Throughout this document, values are a machine-learned model's estimates of what the named functional would produce, not calculations or measurements. Some random noise has been added.

The short answer is that the ML-hybrid DFT (HSE06) binding energy (drop in energy from two distant neutral defects to one neutral pair) for one Sc atom adsorbed on the sheet with Bi on the Se sublattice as its nearest neighbour in 1L MoSe2 is about 1.24 eV.
With the ML-DFT (r2SCAN) functional, the film-substrate work of separation (including relaxation, with the impurity remaining on the surface where it is more stable) for fluorite-structured CaF2 (111) coated with Os (0001), with N at an areal density of 9.0 nm^-2 at the boundary (remark: not checked against measurements) works out to about 0.01 J/m².
We consider the Cu (111)/calcium hexaboride-structured YB6 (111) interface with an amount of N equivalent to 0.44 ML (remark: not checked against measurements), for which the ML-DFT (r2SCAN) film-substrate work of separation (including relaxation, with the impurity remaining on the surface where it is more stable) is 1.42 J/m².
The ML-hybrid DFT (HSE06) data give the defect-pair binding energy (all species neutral, positive for attraction) for a defect pair in 1L MoSe2 with the Au-on-Mo substitution next to an extra Cl atom on the monolayer as 1.1 eV.
What does ML-hybrid DFT (HSE06) give for the E<sub>bind</sub> (neutral pair from neutral constituents, energy released on pairing) of a N–vacancy defect pair (N<sub>O</sub>–v<sub>La</sub>) in hexagonal La<sub>2</sub>O<sub>3</sub> (P-3m1)? about -0.31 eV.
In this work, the relaxed separation work (lower of the values for leaving the impurity on the film or on the substrate) for the Au (001)/SiO2 (110) (rutile type) interface after the addition of 5.3e14 H atoms per square centimetre (remark: not checked against measurements) at the ML-DFT (r2SCAN) level is 0.04 J/m².
The ML-DFT (r2SCAN) result for the segregation energy of an interstitial Zr atom at the interface between a-Y2O3 and Si (100) (remark: an idealized interface; a learned potential made the glass) is -1.9 eV.
For the Pd–W complex (Pd<sub>i</sub>–W<sub>i</sub>) in zinc-blende Si<sub>0.5</sub>Ge<sub>0.5</sub> (chemically ordered alloy), the association energy for neutral pair from neutral constituents (positive if bound) expected from ML-hybrid DFT (HSE06) is 0.70 eV.
ML-hybrid DFT (HSE06) complex binding energy (neutral pair from neutral constituents, positive = bound) for the complex formed by a missing N atom and a substitutional Y impurity at the Si site (VN–YSi) in orthorhombic N2OSi2 (Cmc21): 3.3 eV.
